Neural-network predictions for real and hypothetical materials

Co2FeAl(110) covered by In(101) / ML-r2SCAN+rVV10 / d_min (film–substrate): 2.59 Å
Y3GaO6(110) covered by YN(100) / ML-r2SCAN+rVV10 / d_min (film–substrate): 2.25 Å
Rb2PtS2(001) covered by NbRuSb(110) / ML-r2SCAN+rVV10 / d_min (film–substrate): 2.87 Å
Rb2TeCl6(111) covered by SrHCl(001) / ML-r2SCAN+rVV10 / d_min (film–substrate): 3.33 Å
SrMg2Sb2(0001) covered by PtCoO2(0001) / ML-r2SCAN+rVV10 / d_min (film–substrate): 2.52 Å
P63/mmc Ti2GaC(0001) on F-43m YNiBi(110) / ML-r2SCAN+rVV10 / d_min (film–substrate): 2.53 Å
GaP(100) covered by Lu2SiO5(10-1) / ML-r2SCAN+rVV10 / d_min (film–substrate): 1.95 Å
P-4m2 AlInP2(100) [zincblende (110)] on P-3m1 Rb2PtC2(10-10) / ML-r2SCAN+rVV10 / d_min (film–substrate): 3.38 Å
B6As(0001) covered by Hf(0001) / ML-r2SCAN+rVV10 / d_min (film–substrate): 2.38 Å
ZnGeAs2(110) covered by δ-NbN(100) / ML-r2SCAN+rVV10 / d_min (film–substrate): 2.64 Å
ZnGeO3(0001) covered by cubic ZnS(100) / ML-r2SCAN+rVV10 / d_min (film–substrate): 2.10 Å
AlInAs2(100) [zincblende (110)] covered by CaSe(100), lattice match 2 / ML-r2SCAN+rVV10 / d_min (film–substrate): 2.60 Å